Properties predicted by machine learning for materials that may not exist

Task: estimate the ML-r2SCAN+rVV10 result for rhombohedral GdSc7Br12 (R-3).
Answer: electron effective mass 4.6 m₀

Task: estimate the ML-r2SCAN result for a tetragonal Fe6GeSi(101) slab (P4/mmm).
Answer: surface energy 2.12 J/m2

Task: estimate the ML-r2SCAN with hybrid band edges result for monolayer WS2 with a Bi0.6Al0.4O1.5 overlayer (remark: a learned potential made the glass; this method failed a lab check).
Answer: conduction-edge offset (Bi0.6Al0.4O1.5 relative to WS2) 0.84 eV

Q: What does ML-HSE06 give for triclinic Mg3Al4Zn(HPO4)4(PO4)4·8H2O (P1)?
A: The estimated bandgap energy is 6.95 eV.

Q: What does ML-r2SCAN+rVV10 give for monoclinic La4SnAs2S (P2/m)?
A: The formation energy per atom is -1.75 eV/atom.

Task: estimate the ML-r2SCAN+rVV10 with HSE06 band edges result for the BaSnF6(10-10)/TaON(100) heterojunction, coincidence cell 2.
Answer: valence band offset (BaSnF6 relative to TaON) -4.11 eV

Task: estimate the ML-r2SCAN+rVV10 result for Fm-3m AgCl(100) on C2/m BiSe2(100) (remark: this method failed a lab check).
Answer: interface separation energy 0.60 J/m2

Q: What does ML-r2SCAN with HSE06's shift give for non-crystalline Nb0.48Si0.29Al0.23O0.87N0.836 (remark: a learned potential made the glass; this method failed a lab check)?
A: The estimated Tauc-plot optical bandgap is 3.21 eV.

Task: estimate the ML-r2SCAN+rVV10 result for Rb2PtI6 (Fm-3m) (at 300 K).
Answer: isotope-pure lattice thermal conductivity (LTC) 0.40 W/mK

Task: estimate the ML-r2SCAN+rVV10 with HSE06 band edges result for the Bi4Ge3O12(110)/Ge(100) heterojunction.
Answer: valence band offset (Bi4Ge3O12 relative to Ge) -2.90 eV

Task: estimate the ML-r2SCAN result for trigonal Ce4Ga3Tc2Rh24 (P-3m1).
Answer: G 88 GPa

Task: estimate the ML-r2SCAN, quasi-harmonic to first order result for YN (F-43m).
Answer: average linear CTE at 300 K (r2SCAN) 3.3 ×10⁻⁶ K⁻¹